Estimates for ideal, clean interfaces

Li(100) grown on CaAgAs(10-10); ML-predicted r2SCAN+rVV10 (remark: this method failed a lab check: work of separation); interface separation energy: 1.73 J/m2
Fm-3m Pt(100) on P6/mmm YGa2(10-11); ML-predicted r2SCAN+rVV10; interface separation energy: 4.54 J/m2